| Formula | Method | Remark | Work of separation per unit area [J/m²] |
|---|---|---|---|
| Pnma YScO₃(001)/C2/c LuNbO₄(110) | ML-r²SCAN+rVV10 | this method failed a lab check | 1.72 |
| P-6m2 NbN(10-11) on R-3m Ba3P2O8(0001), fit 2 | ML-r²SCAN+rVV10 | this method failed a lab check | 0.97 |
| I4₁/amd MoB(001)/Pn3̄m Cu₂O(110) | ML-r²SCAN+rVV10 | this method failed a lab check | 2.30 |
| Pm3̄m RuAl(100)/P3₁21 GeO₂(101̄1) | ML-r²SCAN+rVV10 | this method failed a lab check | 2.80 |
| Fm3̄m Cu(100)/Cmc2₁ Al₄CO₄(010) | ML-r²SCAN+rVV10 | this method failed a lab check | 1.06 |
| P-6m2 MoC(10-10) on P63/mmc YCuO2(10-10) | ML-r²SCAN+rVV10 | this method failed a lab check | 1.36 |
| Cc Cu2GeS3(010) on Fd-3m C(111) | ML-r²SCAN+rVV10 | this method failed a lab check | 2.94 |
| Fm-3m ScN(100) on R-3m Sr2NBr(10-14) | ML-r²SCAN+rVV10 | this method failed a lab check | 0.83 |